Calculated results with some random noise added

- C, interstitial Hf, q = 0, diamond-cubic: approximate HSE06 hopping barrier for long-range diffusion (in all three dimensions) 3.58 eV
- wurtzite AlN [P63mc], Be on Al's site next to Hf on Al's site: approximate HSE06 energy released by the reaction Be_Al(-1) + Hf_Al(0) → Be_Al–Hf_Al(-1) 0.72 eV
- ZrO2, Ga(Zr) diffusing via V(Zr), q = -5, monoclinic: approximate r2SCAN (remark: The guest and the vacancy have formal charges of one sign, so they may repel, and be kept together only by the definition) energy barrier for diffusion (excluding formation) (along [0 1 0]) 2.91 eV
- bixbyite In2O3, La_In with a neighbouring V_In, q = -3: approximate r2SCAN hopping barrier for long-range diffusion (in all three dimensions) 2.55 eV